Y2Si2O7 (C2/m), F on O's site, in the growth that favours it most
functional: ML-r2SCAN with HSE06 band edges
remark: further charges may be stable
defect formation energy ΔHD,q (q = -1, EF = EV): 7.41 eV

rhombohedral ordered Ga0.5Al0.5As (R3m, no. 160), substitutional Mn impurity at the Ga site (MnGa), in the growth regime where the defect forms most readily
functional: ML-r2SCAN with HSE06 band edges
remark: further charges may be stable
defect formation energy ΔHD,q (q = -1, EF = EV): 1.39 eV

Ag8Ta2O9 (P-1), O vacancy, in the growth that favours it most
functional: ML-r2SCAN with HSE06 band edges
remark: further charges may be stable
defect formation energy ΔHD,q (q = -1, EF = EV): 3.56 eV

Zn2Si2As3P (C2), Si on Zn's site, in the growth that favours it most
functional: ML-r2SCAN with HSE06 band edges
remark: further charges may be stable
defect formation energy ΔHD,q (q = -1, EF = EV): 4.30 eV

monoclinic Cu2Ge2TeS3 (C2, no. 5), substitutional N impurity at the S site (NS), in the growth regime where the defect forms most readily
functional: ML-r2SCAN with HSE06 band edges
remark: further charges may be stable
defect formation energy ΔHD,q (q = -1, EF = EV): 2.59 eV

orthorhombic ordered Hg0.5Cd0.5S (Pna21, no. 33), substitutional Li impurity at the Cd site (LiCd), in the growth regime where the defect forms most readily
functional: ML-r2SCAN+rVV10 with HSE06 band edges
remark: further charges may be stable
defect formation energy ΔHD,q (q = -1, EF = EV): 1.09 eV

monoclinic AgAlSeS (Cc, no. 9), substitutional F impurity at the Se site (FSe), in the growth regime where the defect forms most readily
functional: ML-r2SCAN with HSE06 band edges
remark: further charges may be stable
defect formation energy ΔHD,q (q = -1, EF = EV): 4.24 eV

monoclinic ZnSnSbAs (Cc, no. 9), substitutional Al impurity at the Zn site (AlZn), in the growth regime where the defect forms most readily
functional: ML-r2SCAN+rVV10 with HSE06 band edges
remark: further charges may be stable
defect formation energy ΔHD,q (q = -1, EF = EV): 2.15 eV

monoclinic HfMo2O8 (C2/c, no. 15), substitutional F impurity at the O site (FO), in the growth regime where the defect forms most readily
functional: ML-r2SCAN with HSE06 band edges
remark: further charges may be stable
defect formation energy ΔHD,q (q = -1, EF = EV): 5.86 eV

orthorhombic RaSi2O2N2 (Pbcn, no. 60), substitutional P impurity at the Si site (PSi), in the growth regime where the defect forms most readily
functional: ML-r2SCAN with HSE06 band edges
remark: further charges may be stable
defect formation energy ΔHD,q (q = -1, EF = EV): 6.68 eV

SrMgSbF (P4/nmm), F on Sb's site, in the growth that favours it most
functional: ML-r2SCAN with HSE06 band edges
remark: further charges may be stable
defect formation energy ΔHD,q (q = -1, EF = EV): 3.47 eV

BeO (P42/mnm), interstitial H, in the growth that favours it most
functional: ML-r2SCAN with HSE06 band edges
remark: further charges may be stable
defect formation energy ΔHD,q (q = -1, EF = EV): 9.13 eV

trigonal GaAl5O9 (P3c1, no. 158), substitutional N impurity at the O site (NO), in the growth regime where the defect forms most readily
functional: ML-r2SCAN+rVV10 with HSE06 band edges
remark: further charges may be stable
defect formation energy ΔHD,q (q = -1, EF = EV): 5.56 eV

tetragonal LiGaGeTe4 (I-4, no. 82), Ge-on-Ga antisite (GeGa), in the growth regime where the defect forms most readily
functional: ML-r2SCAN with HSE06 band edges
remark: further charges may be stable
defect formation energy ΔHD,q (q = -1, EF = EV): 1.75 eV

In3AsP2 (Cc), S on P's site, in the growth that favours it most
functional: ML-r2SCAN+rVV10 with HSE06 band edges
remark: further charges may be stable
defect formation energy ΔHD,q (q = -1, EF = EV): 2.67 eV

trigonal W3O6(BO3)2 (P321, no. 150), W vacancy defect (VW), in the growth regime where the defect forms most readily
functional: ML-r2SCAN with HSE06 band edges
remark: further charges may be stable
defect formation energy ΔHD,q (q = -1, EF = EV): 9.96 eV

tetragonal ordered InAs0.5P0.5 (I-42d, no. 122), substitutional Mn impurity at the In site (MnIn), in the growth regime where the defect forms most readily
functional: ML-r2SCAN+rVV10 with HSE06 band edges
remark: further charges may be stable
defect formation energy ΔHD,q (q = -1, EF = EV): 1.42 eV

triclinic K5Na3Mo4O16 (P1, no. 1), H interstitial (H_i), in the growth regime where the defect forms most readily
functional: ML-r2SCAN with HSE06 band edges
remark: further charges may be stable
defect formation energy ΔHD,q (q = -1, EF = EV): 6.43 eV

monoclinic RbLiMoO4 (Cc, no. 9), interstitial O (O_i), in the growth regime where the defect forms most readily
functional: ML-r2SCAN with HSE06 band edges
remark: further charges may be stable
defect formation energy ΔHD,q (q = -1, EF = EV): 6.02 eV

hexagonal Ba6SrSn2P6 (P-62m, no. 189), interstitial P (P_i), in the growth regime where the defect forms most readily
functional: ML-r2SCAN+rVV10 with HSE06 band edges
remark: further charges may be stable
defect formation energy ΔHD,q (q = -1, EF = EV): 1.69 eV

triclinic MnP10 (P-1, no. 2), substitutional Te impurity at the P site (TeP), in the growth regime where the defect forms most readily
functional: ML-r2SCAN+rVV10 with HSE06 band edges
remark: further charges may be stable
defect formation energy ΔHD,q (q = -1, EF = EV): 2.87 eV

tetragonal Ga2BiTe4 (P4/nnc, no. 126), Te vacancy defect (VTe), in the growth regime where the defect forms most readily
functional: ML-r2SCAN+rVV10 with HSE06 band edges
remark: further charges may be stable
defect formation energy ΔHD,q (q = -1, EF = EV): 2.84 eV

monoclinic Cd2AsCl2 (P21/c, no. 14), H interstitial (H_i), in the growth regime where the defect forms most readily
functional: ML-r2SCAN+rVV10 with HSE06 band edges
remark: further charges may be stable
defect formation energy ΔHD,q (q = -1, EF = EV): 2.52 eV

cubic Cu6GeWS8 (F-43m, no. 216), substitutional vanadium impurity at the W site, in the growth regime where the defect forms most readily
functional: ML-r2SCAN with HSE06 band edges
remark: further charges may be stable
defect formation energy ΔHD,q (q = -1, EF = EV): 0.86 eV

tetragonal GeZrO4 (P-4m2, no. 115), Zr vacancy defect (VZr), in the growth regime where the defect forms most readily
functional: ML-r2SCAN with HSE06 band edges
remark: further charges may be stable
defect formation energy ΔHD,q (q = -1, EF = EV): 9.32 eV

GeU2S4 (P21/c), S vacancy, in the growth that favours it most
functional: ML-r2SCAN+rVV10 with HSE06 band edges
remark: further charges may be stable
defect formation energy ΔHD,q (q = -1, EF = EV): 2.96 eV

orthorhombic BaCu2SnTe4 (Ama2, no. 40), H interstitial (H_i), in the growth regime where the defect forms most readily
functional: ML-r2SCAN+rVV10 with HSE06 band edges
remark: further charges may be stable
defect formation energy ΔHD,q (q = -1, EF = EV): 2.31 eV

CuBiAuF8 (Cc), Au on Cu's site, in the growth that favours it most
functional: ML-r2SCAN with HSE06 band edges
remark: further charges may be stable
defect formation energy ΔHD,q (q = -1, EF = EV): 3.22 eV

tetragonal CsAgO (I4/mmm, no. 139), H interstitial (H_i), in the growth regime where the defect forms most readily
functional: ML-r2SCAN+rVV10 with HSE06 band edges
remark: further charges may be stable
defect formation energy ΔHD,q (q = -1, EF = EV): 4.41 eV

hexagonal InAs (P63mc, no. 186), substitutional Mn impurity at the In site (MnIn), in the growth regime where the defect forms most readily
functional: ML-r2SCAN+rVV10 with HSE06 band edges
remark: further charges may be stable
defect formation energy ΔHD,q (q = -1, EF = EV): 1.04 eV

δ-SrSiO3, interstitial O (O_i), in the growth regime where the defect forms most readily
functional: ML-r2SCAN with HSE06 band edges
remark: further charges may be stable
defect formation energy ΔHD,q (q = -1, EF = EV): 5.38 eV

chalcopyrite BeGeAs2, substitutional Se impurity at the As site (SeAs), in the growth regime where the defect forms most readily
functional: ML-r2SCAN with HSE06 band edges
remark: further charges may be stable
defect formation energy ΔHD,q (q = -1, EF = EV): 3.14 eV